Estimated by a model fitted to DFT

Q: What does ML-HSE06 give for Al migration by the interstitial mechanism in Si2N2O (space group Cmc21) (orthorhombic, charge 0)?
A: The migration barrier is 0.9 eV.

Q: What does ML-estimated HSE06 give for Fe on Ga's site next to Mo on Ga's site in beta-Ga2O3 (space group C2/m) (remark: shallow levels aren't counted)?
A: The transition level above valence band (+2/+1) is 2.14 eV.

Task: estimate the ML-estimated HSE06 result for the complex formed by Re incorporated on the Al sublattice and Sb incorporated on the Al sublattice (Re$_{\mathrm{Al}}$–Sb$_{\mathrm{Al}}$) in alpha-alumina.
Answer: binding energy (positive if they attract) (Re_Al(-1) + Sb_Al(0) → Re_Al–Sb_Al(-1)) 1 eV

Task: estimate the ML-estimated HSE06 result for the complex formed by a missing O atom and the Cu interstitial (V$_{\mathrm{O}}$–Cu$_{\mathrm{i}}$) in anatase titanium dioxide.
Answer: binding energy (positive if they attract) (v_O(+2) + Cu_i(+2) → v_O–Cu_i(+4)) -0.25 eV

Task: estimate the surrogate HSE06 result for Si migration by the interstitial mechanism in HfO2 (space group P21/c) (monoclinic, charge -2).
Answer: migration barrier 1.99 eV

Task: estimate the surrogate HSE06 result for the complex formed by In incorporated on the Si sublattice and the Fe interstitial (In$_{\mathrm{Si}}$–Fe$_{\mathrm{i}}$) in zinc-blende Si$_{0.5}$Ge$_{0.5}$ (space group F$\bar{4}$3m) (ordered alloy structure) (remark: shallow levels aren't counted).
Answer: transition level above valence band (0/-1) 0.86 eV

Q: What does ML-HSE06 give for the complex formed by Be incorporated on the Ga sublattice and Cl incorporated on the As sublattice (Be$_{\mathrm{Ga}}$–Cl$_{\mathrm{As}}$) in zinc-blende gallium arsenide (space group F$\bar{4}$3m)?
A: The binding energy (positive if they attract) (Be_Ga(-1) + Cl_As(+2) → Be_Ga–Cl_As(+1)) is 0.89 eV.

Task: estimate the ML-HSE06 result for Sb on Ga's site next to interstitial Cu in wurtzite GaN (space group P63mc).
Answer: binding energy (positive if they attract) (Fermi level at mid-gap) -0.88 eV

Task: estimate the ML-predicted HSE06 result for the complex formed by Fe incorporated on the In sublattice and Ti incorporated on the In sublattice (Fe$_{\mathrm{In}}$–Ti$_{\mathrm{In}}$) in bixbyite indium oxide (space group Ia$\bar{3}$).
Answer: binding energy (positive if they attract) (Fermi level at mid-gap) 0.05 eV

Task: estimate the estimated HSE06 result for the complex formed by F incorporated on the O sublattice and Te incorporated on the O sublattice (F$_{\mathrm{O}}$–Te$_{\mathrm{O}}$) in α-quartz silica (space group P3$_{2}$21).
Answer: binding energy (positive if they attract) (between neutral defects) 1.08 eV

Q: What does ML-HSE06 give for Mn migration by the interstitial mechanism in InGaAs2 (space group P-4m2) (ordered zinc-blende, charge +3)?
A: The migration barrier is 0.83 eV.

Q: What does surrogate HSE06 give for the complex formed by Te at a substitutional site and Ti at a substitutional site (Te$_{\mathrm{Si}}$–Ti$_{\mathrm{Si}}$) in diamond cubic silicon (remark: shallow levels aren't counted)?
A: The transition level above valence band (+1/0) is 0.88 eV.